Approximate values from a learned model for possibly hypothetical materials.

Na2MgGe in No. 215 / ML-r2SCAN / shear modulus 22.1 GPa
Ba5LaRh4 in C2/m / ML-r2SCAN / plasma frequency 2.12 eV
ML α-In2Se3 (tetrahedral In down) contacted by Y(10-10) / ML-r2SCAN+rVV10 with HSE06 band edges (remark: this method failed a lab check) / n-type SBH 0.38 eV
Ac3ReO8 in No. 14 / ML-r2SCAN / conduction-band effective mass 2.76 mₑ
Cr3RhMn4 in P2/m / ML-r2SCAN / plasma frequency 3.51 eV
glassy Ge0.42Se0.58 / an ML model of a learned potential / specific mass 4.47 g/cm3
Cs2N2Ge in No. 166 / ML-r2SCAN+rVV10 / ΔH_f -0.27 eV atom⁻¹
OsTe3 in No. 58 / ML-r2SCAN / ΔH_f -0.03 eV atom⁻¹
β-AlInxGa1−xO3 (x = 0.5)/β-(AlxGa1−x)2O3 (x = 0.75) heterojunction, pseudomorphic on β-Al0.5In0.25Ga1.25O3(−201) / an ML model of a dielectric-dependent hybrid+SOC (remark: this method failed a lab check) / conduction band offset (β-Al1.5Ga0.5O3 relative to β-AlIn0.5Ga0.5O3) 0.84 eV
melt-quenched amorphous Fe0.74Al0.26 / ML-r2SCAN (remark: a learned potential made the glass) / gravimetric density 6.42 g/cm3
PdMoSe4 in No. 8 / ML-r2SCAN+rVV10 / plasma frequency 0.99 eV
RhMoTc2 in Fm-3m, (331) surface / ML-r2SCAN+rVV10 / surface energy γ 3.15 J m-2